Calculated results with some random noise added

crystal; space group; system; functional; remark; result
GaP; F-43m; Si migration by the vacancy mechanism, zinc-blende, on Ga's site, paired with a vacancy of Ga, charge -2; approximate HSE06; -; E_mig for 3D diffusion 2.44 eV
3C-carborundum; F-43m, cubic; La diffusing interstitially, charge state +3; approximate r2SCAN; -; E_mig for 3D diffusion 2.88 eV
diamond-cubic germanium; Fd-3m, cubic; W diffusing interstitially, charge state +1, unpaired electrons: 1; approximate r2SCAN; "The search reached its limit of time before it had tried every likely hop, so a lower path is likelier than usual; If the spin changes on the way, to 3 unpaired electrons, the barrier in r2SCAN in the smaller cell could be as low as 0.66 eV"; E_mig for 3D diffusion 1 eV
YOF; R-3m; N migration by the interstitial mechanism, rhombohedral, charge -3; approximate HSE06; "In r2SCAN a form with the displaced host atom further from the guest, or the host further rearranged, lies up to 0.5 eV below the lowest compact form; In r2SCAN the search met a form with two or more host atoms on other elements' sites, 1.3 eV under the path's top"; barrier to migration along the (0 0 1) plane 2.43 eV
hexagonal lanthanum sesquioxide; P-3m1, trigonal; Cl diffusing interstitially, charge state -1; approximate r2SCAN; In r2SCAN a form with the displaced host atom further from the guest, or the host further rearranged, lies up to 0.4 eV below the lowest compact form; barrier to migration along the (0 0 1) plane 0.65 eV
MgO; Fm-3m; Ca migration by the vacancy mechanism, rock-salt, on Mg's site, paired with a vacancy of Mg, charge -2; approximate r2SCAN; -; E_mig for 3D diffusion 2.11 eV
zinc-blende boron monoarsenide; F-43m, cubic; Ti diffusing interstitially, charge state +1, unpaired electrons: 3; approximate r2SCAN; "If the spin changes on the way, to 1 unpaired electrons, the barrier in r2SCAN could be as low as 2.75 eV; If the spin changes on the way, to 1 unpaired electrons, the barrier in HSE06 could be as low as 2.76 eV"; E_mig for 3D diffusion 3.13 eV
θ-aluminum(III) oxide; C2/m, monoclinic; Mn diffusing interstitially, charge state +2, unpaired electrons: 5; approximate HSE06; -; E_mig along [0 1 0] 0.01 eV